LaOsGa6 [No. 123] was studied in ML-r2SCAN, where its product of electrical resistivity ρ and carrier mean free path λ equals 14.9 ×10⁻¹⁶ Ω m². calcium ferrite-type SrSc2O4 was studied in ML-r2SCAN shifted to the HSE06 gap, where its refractive index for 589 nm light polarised parallel to the c-axis equals 2.00. Within ML-r2SCAN, Ca3Mg2Au3Sn [No. 38] is found to have a Fermi-level density of states of 0.493 per eV per atom. Within ML-r2SCAN+rVV10, melt-quenched amorphous Nb19Ge15Se66 (at.%) (remark: a learned potential made the glass) is found to have an average bond distance of 2.423 Å. SrGeP2Se8 [No. 147] (at 300 K) was studied in ML-r2SCAN+rVV10, where its κL equals 0.52 W/m-K. In3S3(AsS4) [No. 160] was studied in ML-r2SCAN, where its r2SCAN band gap without spin-orbit coupling equals 1.35 eV. Ba2SrCaS4 [P2/m] was studied in ML-r2SCAN and r2SCAN+rVV10, where its refractive index n equals 2.11. Sr9Ti4Ni3Ge2O24 [No. 146] (at 300 K) was studied in ML-r2SCAN, where its percentage contribution of tunneling to thermal conductivity equals 27.3.